# Estimates from a network trained on simulations for materials that may not exist

ML-r2SCAN run on Hf4PdP (P4/mcc), neutral palladium monovacancy (V_Pd), Pd-rich limit finished: formation energy E_f = 2.60 eV
ML-r2SCAN run on beryllium phosphorus nitride (BeP2N4) (I-4), neutral nitrogen monovacancy (V_N), N-rich limit finished: formation energy E_f = 3.89 eV
ML-r2SCAN run on K2AgVSe4 (Fddd), neutral selenium monovacancy (v_Se), Se-rich limit finished: formation energy E_f = 2.36 eV
ML-r2SCAN run on Sm2O2Se (I4/mmm), neutral oxygen monovacancy (V_O), O-rich limit finished: formation energy E_f = 6.76 eV
ML-r2SCAN run on C18H8F16I2N4 (P-1), neutral iodine monovacancy (V_I), I-rich limit finished: formation energy E_f = 1.69 eV
ML-r2SCAN run on SmZn12 (I4/mmm), neutral samarium monovacancy (V_Sm), Sm-rich limit finished: formation energy E_f = 3.75 eV
ML-r2SCAN run on Co3Ni13 (Amm2), neutral nickel monovacancy (V_Ni), Ni-rich limit finished: formation energy E_f = 1.37 eV
ML-r2SCAN+rVV10 run on Cs2SbBr5 (I4mm), neutral Br vacancy, Br-rich finished: formation energy E_f = 1.99 eV
ML-r2SCAN run on Zn2Ir3 (R-3m), neutral zinc monovacancy (V_Zn), Zn-rich limit finished: formation energy E_f = 1.65 eV
ML-r2SCAN run on PdTe2O7 (P21/c), neutral tellurium monovacancy (V_Te), Te-rich limit finished: formation energy E_f = 6.43 eV
ML-r2SCAN run on Hf3Mn2Pt (P4/mmm), neutral manganese monovacancy (V_Mn), Mn-rich limit finished: formation energy E_f = 1.62 eV
ML-r2SCAN run on TiZn4CuNi2SnAu (Fm-3m), neutral nickel monovacancy (V_Ni), Ni-rich limit finished: formation energy E_f = 0.71 eV
ML-r2SCAN run on BaCu(SiO3)F2 (Pbcm), neutral copper monovacancy (V_Cu), Cu-rich limit finished: formation energy E_f = 3.21 eV
ML-r2SCAN run on InAu5 (F-43m), neutral In vacancy, In-rich finished: formation energy E_f = 0.85 eV
ML-r2SCAN run on SrPd4Sb12 (Im-3), neutral antimony monovacancy (V_Sb), Sb-rich limit finished: formation energy E_f = 0.89 eV
ML-r2SCANh run on SrYGaGeO6 (Pc), neutral oxygen monovacancy (V_O), O-rich limit finished: formation energy E_f = 5.32 eV
ML-r2SCAN+rVV10 run on BiScTe (P4/nmm), neutral scandium monovacancy (V_Sc), Sc-rich limit finished: formation energy E_f = 2.81 eV
ML-r2SCAN run on NdCo2B2 (P21/c), neutral neodymium monovacancy (V_Nd), Nd-rich limit finished: formation energy E_f = 4.35 eV
ML-r2SCAN+rVV10 run on BaSn3Te4 (Cmmm), neutral barium monovacancy (V_Ba), Ba-rich limit finished: formation energy E_f = 3.92 eV
ML-r2SCAN run on Ba2CoRuO6 (P4/mbm), neutral O vacancy, O-rich finished: formation energy E_f = 2.25 eV
ML-r2SCAN run on CaY2ZnGe2 (F-43m), neutral Ca vacancy, Ca-rich finished: formation energy E_f = 0.85 eV
ML-r2SCAN run on Th3Mn6VGa6 (P4/mmm), neutral manganese monovacancy (v_Mn), Mn-rich limit finished: formation energy E_f = 1.08 eV
ML-r2SCAN run on Ta7In5SbSe21S3 (Pm), neutral selenium monovacancy (V_Se), Se-rich limit finished: formation energy E_f = 1.34 eV
ML-r2SCAN+rVV10 run on NaBa2YTe4 (Cmmm), neutral tellurium monovacancy (V_Te), Te-rich limit finished: formation energy E_f = 4.28 eV